Estimates, from a fitted model

Columns: ML-estimated thermal conductivity κ [W/mK]; ML-estimated bulk modulus [GPa]; ML-estimated Young's modulus [gigapascals]; ML-estimated formation enthalpy [eV/atom]; ML-estimated volume per atom [Å³ per atom]
Si3As4: 9.1 52 80 -0.12 22.0
Sr3Ca4Mn2Si3O17: 1.75 110 143 -3.09 12.54
YErYbLuSi4S14 [C2/m, monoclinic]: 1.51 55 67 -1.51 22.8
Ca0.6Eu0.4Cu1.75P2: 11.7 80 117 -0.72 16.57
MgTiS3: 1.89 68 91 -1.51 18.94
Cd0.72Sr0.28F2: 1.74 80 79 -2.93 13.94
NiSiO3 (nickel metasilicate): 7.1 140 200 -2.38 10.12
ScBiSe3: 1.04 44 56 -1.07 26.0
N0.2Ta0.8Rh: 14.1 290 276 -0.65 14.13
BaAl2GeSe6: 0.69 35 48.2 -1.16 26.6
RbLi3Se2: 2.34 27 42.5 -1.42 22.5
Ho2Ti2Pt2O9: 2.88 160 172 -2.75 12.18
GdTlS2: 1.16 47 63 -1.66 26.2
BaMo6O8: 2.87 140 170 -1.93 12.72
TlEuTe2: 0.76 30 40.7 -1.12 34.2
Cu0.88Ag0.1In0.8Ge0.2Te2: 1.66 43 49.0 -0.28 29.5
Rb0.97K0.03LuS2: 2.71 49 75 -2.10 26.1
Cu0.4Ca0.6Rh2O4: 4.31 170 138 -1.36 11.00
ScNiAs: 5.4 130 185 -1.06 15.41
P2S3 (diphosphorus trisulfide): 2.91 14 27.0 -0.25 23.1
Sm3Tl2F11: 1.31 64 70 -3.65 15.97
MnNbBiO5: 1.49 90 118 -2.20 13.40
Cs3NbPd6Cl20: 0.88 13 16.3 -1.18 27.5
Tl0.135K0.315Ag0.5InTe2: 0.471 26 32.0 -0.48 32.3